Estimated by a model fitted to DFT

With ML-predicted HSE, we obtain for Cr_i-Mg_Ca in calcium difluoride (CaF2) in #225 a pairing energy (positive means attraction) for Mg_Ca⁰ + Cr_i⁻ ⇌ (Mg_Ca–Cr_i)⁻ of 0.51 eV. With ML-HSE, we obtain for Sc_Ga-Cl_O in β-gallia a pairing energy (positive means attraction) for n-type limit, EF = Ec of -0.13 eV. Calculations on C on As's site next to Ge on In's site in CuAu-I ordered InGaAs2 in P-4m2 (an ordered alloy) with ML-predicted HSE yield a pairing energy (positive means attraction) for n-type limit, EF = Ec of 0.26 eV. With surrogate HSE, we obtain for W on In's site next to interstitial Co in bixbyite In2O3 in Ia-3 a pairing energy (positive means attraction) for W_In³⁺ + Co_i⁺ + e⁻ ⇌ (W_In–Co_i)³⁺ of -0.74 eV. Calculations on Sn_Si-Ag_Si in sinoite (disilicon dinitride oxide) with estimated HSE yield a pairing energy (positive means attraction) for n-type limit, EF = Ec of -1.89 eV. With surrogate HSE, we obtain for Sc_Zr-Ca_Hf in ordered Hf0.5Zr0.5O2 in #7 (compositionally ordered alloy) a pairing energy (positive means attraction) for Ca_Hf²⁻ + Sc_Zr⁻ ⇌ (Ca_Hf–Sc_Zr)³⁻ of -0.27 eV. With estimated HSE, we obtain for Ca_C-B_C in carbon (C) in #227 a pairing energy (positive means attraction) for B_C⁻ + Ca_C²⁺ + h⁺ ⇌ (B_C–Ca_C)²⁺ of 3.67 eV. Calculations on a vacancy of Hf next to interstitial N in monoclinic HfO2 in P21/c with ML-estimated HSE yield a pairing energy (positive means attraction) for Fermi level at the host's own trapped hole's level of 2.82 eV. With ML-estimated HSE, we obtain for Ga on Zr's site next to P on Zr's site in monoclinic ZrO2 in P21/c a pairing energy (positive means attraction) for Ga_Zr⁺ + P_Zr⁺ ⇌ (Ga_Zr–P_Zr)²⁺ of 0.79 eV. Calculations on Hf_Si-Ca_Si in alpha-quartz silicon(IV) oxide in #154 with ML-HSE yield a pairing energy (positive means attraction) for Ca_Si⁰ + Hf_Si⁰ ⇌ (Ca_Si–Hf_Si)⁰ of 1.28 eV. With ML-predicted HSE, we obtain for Sn_Ge-F_Si in zinc-blende Si0.5Ge0.5 (compositionally ordered alloy) a pairing energy (positive means attraction) for F_Si³⁺ + Sn_Ge⁰ ⇌ (F_Si–Sn_Ge)³⁺ of 0.46 eV. Calculations on S_N-As_Ga in wurtzite gallium mononitride in #186 with ML-estimated HSE yield a pairing energy (positive means attraction) for As_Ga²⁺ + S_N⁺ ⇌ (As_Ga–S_N)³⁺ of -1.3 eV. Calculations on Zr_Zn-La_Zn in wurtzite zinc monoxide in #186 with ML-HSE yield a pairing energy (positive means attraction) for p-type limit, EF = Ev of -0.77 eV. Calculations on H_i-Co_i in elemental silicon-I with estimated HSE yield a pairing energy (positive means attraction) for EF = Ev + Eg/2 of 0.81 eV. Calculations on C on B's site next to Lu on B's site in h-BN in P63/mmc with ML-HSE yield a pairing energy (positive means attraction) for C_B⁺ + Lu_B⁰ ⇌ (C_B–Lu_B)⁺ of 0.92 eV. Calculations on C on Si's site next to Te on C's site in 4H-SiC in P63mc with surrogate HSE yield a pairing energy (positive means attraction) for C_Si⁰ + Te_C²⁺ ⇌ (C_Si–Te_C)²⁺ of 1.45 eV. Calculations on Li_i-Fe_i in tetragonal rutile tin(IV) oxide with ML-estimated HSE yield a pairing energy (positive means attraction) for n-type limit, EF = Ec of 0.23 eV. Calculations on Ge on Si's site next to In on Si's site in beta-Si3N4 in P63/m with estimated HSE yield a pairing energy (positive means attraction) for p-type limit, EF = Ev of -0.04 eV. Calculations on Cr_i-Cd_Zn in indium gallium zinc oxide (InGaZnO4) in #10 (compositionally ordered alloy) with estimated HSE yield a pairing energy (positive means attraction) for Cd_Zn⁰ + Cr_i⁺ ⇌ (Cd_Zn–Cr_i)⁺ of 0.19 eV. Calculations on Ti_In-S_P in cubic indium monophosphide in #216 with ML-HSE yield a pairing energy (positive means attraction) for neutral pair from neutral constituents of 0.13 eV. With ML-HSE, we obtain for K on Mo's site next to Mg on Mo's site in 2H-MoS2 in P63/mmc a pairing energy (positive means attraction) for K_Mo⁻ + Mg_Mo⁻ ⇌ (K_Mo–Mg_Mo)²⁻ of 1.59 eV. Calculations on K_i-O_Al in alpha-aluminium oxide with ML-estimated HSE yield a pairing energy (positive means attraction) for neutral pair from neutral constituents of 6.04 eV. Calculations on In on Ga's site next to O on P's site in zinc-blende GaP in F-43m with ML-estimated HSE yield a pairing energy (positive means attraction) for In_Ga⁰ + O_P⁺ ⇌ (In_Ga–O_P)⁺ of 0.37 eV. With ML-estimated HSE, we obtain for Sb_Ge-La_Ge in rutile germanium oxide a pairing energy (positive means attraction) for La_Ge⁻ + Sb_Ge⁺ ⇌ (La_Ge–Sb_Ge)⁰ of 0.41 eV. Calculations on Sc_La-As_O in hexagonal lanthanum(III) oxide in #164 with ML-HSE yield a pairing energy (positive means attraction) for neutral pair from neutral constituents of 0.75 eV. With ML-estimated HSE, we obtain for O_i-Mo_Cd in sphalerite-type cadmium(II) telluride a pairing energy (positive means attraction) for EF = Ev + Eg/2 of 0.21 eV. With surrogate HSE, we obtain for Li_Sn-As_O in α-tin(II) oxide a pairing energy (positive means attraction) for As_O⁻ + Li_Sn⁻ + h⁺ ⇌ (As_O–Li_Sn)⁻ of 0.5 eV. With ML-estimated HSE, we obtain for Li_i-N_O in rock-salt magnesium monoxide a pairing energy (positive means attraction) for p-type limit, EF = Ev of -1.04 eV. Calculations on Ga_Al-Cd_Al in wurtzite aluminium nitride in #186 with ML-estimated HSE yield a pairing energy (positive means attraction) for neutral pair from neutral constituents of 0.03 eV. Calculations on Mg_Cu-Hf_Cu in cuprite dicopper oxide with ML-estimated HSE yield a pairing energy (positive means attraction) for n-type limit, EF = Ec of -1.33 eV. With surrogate HSE, we obtain for Ga on O's site next to Ta on Si's site in HfSiO4 in I41/amd a pairing energy (positive means attraction) for Ga_O⁺ + Ta_Si⁺ ⇌ (Ga_O–Ta_Si)²⁺ of 0.72 eV. With surrogate HSE, we obtain for a defect pair of a B atom occupying a Zn lattice site and a N interstitial in cubic ZnTe a pairing energy (positive means attraction) for n-type limit, EF = Ec of 0.72 eV.